ordered Ba0.5Ca0.5SnO3 (Pmn2_1), (110)-oriented surface; ML-r2SCAN meta-GGA; surface energy per unit area 1.27 J/m^2
Pt$_{3}$La/amorphous Al$_{2}$O$_{3}$ interface; ML-r2SCAN meta-GGA (remark: a learned potential made the glass); ideal work of separation with unrelaxed surfaces 1.94 J/m^2